Output of a DFT surrogate for known or invented materials.

AuSn/AlAs(001) Schottky junction; ML-r²SCAN with HSE06 band edges (remark: this method failed a lab check); Φ_Bn: 1.0 eV
Zr (zirconium) in I4/mmm, isolated Ge impurity; ML-DFT (r2SCAN); ΔH_sol (elemental solute reference): -1.2 eV
K2AuI5 in I4mm; ML-r²SCAN+rVV10, without spin-orbit coupling, averaged at 300 K, over all directions; average hole effective mass: 0.5 mₑ
Mg2Cd4Ge3 in Immm; ML-r²SCAN+rVV10; predicted E_gap: 0.0 eV
NaNbO3/Ca0.5Pb0.5SnO3 heterostructure (substrate: GdScO3(001)); an ML model of a dielectric-dependent hybrid with spin–orbit coupling (remark: this method failed a lab check); conduction-band offset (Ca0.5Pb0.5SnO3 minus NaNbO3): 0.9 eV
TbIn2Cu3IrO12 in P3m1; ML-hybrid DFT (HSE06) (remark: 4f levels left out); predicted E_gap: 0.8 eV
Sr3Y2Mg3P10 in Cm; ML-r²SCAN+rVV10; predicted E_gap: 0.5 eV
RaCr2S4 in Pmmn; ML-r²SCAN and HSE06; total (electronic + ionic) dielectric constant: 11
ZrH/In2AsP(110) Schottky junction; ML-r²SCAN with HSE06 band edges (remark: this method failed a lab check); Φ_Bn: -0.1 eV
Zr3Cu5ZnIn in R3m; ML-DFT (r2SCAN); predicted E_gap: 0.0 eV
InGaO3 in C2/m, (001) surface; ML-DFT (r2SCAN); ionisation energy: 7.1 eV
Cs2TeBr6(100) on PaCl5(110); ML-r²SCAN+rVV10 (remark: this method failed a lab check); interfacial work of separation: 0.1 J m-2
GaAsP (P fraction 0.125)/InGaP (In fraction 0.6875) heterostructure (substrate: GaAs(001)); ML-HSE06 with spin–orbit coupling (remark: this method failed a lab check); valence-band offset (GaAs0.875P0.125 minus In0.6875Ga0.3125P): 0.3 eV
Nb3Ru in R-3; ML-DFT (r2SCAN); heat of formation: -0.2 eV/atom
melt-quenched amorphous Si-Ta-O (cation ratio Si:Ta = 82:18); ML-DFT (r2SCAN) (remark: a learned potential made the glass); formation energy per atom: -2.9 eV/atom
Li3Ni2CoO6 in C2/m, neutral Li vacancy (V_{Li}), at the Li-rich extreme; ML-DFT (r2SCAN); energy of formation: 3.7 eV
Na3Zr5Ni2O9 in P42/nmc, Ni/Na site exchange, charge: 0; ML-DFT (r2SCAN); E_f (close antisite pair): 2.4 eV
melt-quenched amorphous Mg-Se-Te-In (30 at.% Se, 24 at.% Te and 11 at.% In, balance Mg); ML-r²SCAN with HSE06's shift (remark: a learned potential made the glass; this method failed a lab check); predicted optical band gap (Tauc): 1.9 eV
MgCdZn2Se4 in I-42m; ML-DFT (r2SCAN); total (electronic + ionic) dielectric constant: 9
melt-quenched amorphous Al30.3Si11.8O35.3N22.6; ML-DFT (r2SCAN) (remark: a learned potential made the glass); low-frequency dielectric constant: 9
melt-quenched amorphous (Al0.73Bi0.27)2O3; ML-r²SCAN with HSE06's shift (remark: a learned potential made the glass; this method failed a lab check); predicted optical band gap (Tauc): 4.1 eV
FeZn6Rh in P-6m2; ML-DFT (r2SCAN); rigidity modulus: 40 GPa
GaIn(BO3)2 in R-3; ML-DFT (r2SCAN); total (electronic + ionic) dielectric constant: 10
Cs2PrF5 in Pnma, (101) surface; ML-r²SCAN+rVV10 (remark: 4f levels left out); ionisation energy: 6.8 eV